# ML estimates for possibly hypothetical materials (not simulated directly)

| Formula | Space group | Functional | Remark | Result |
|---|---|---|---|---|
| junction between Si0.15625Ge0.84375 and Si0.9375Ge0.0625 grown on Si0.21875Ge0.78125(110) | - | ML-HSE06 + SOC | this method failed a lab check | conduction band offset ΔEc (positive if lower in the first layer) -0.45 eV |
| monoclinic Sr3Bi2O6 | C2/m | ML-DFT-r2SCAN | - | static relative permittivity 20.7 |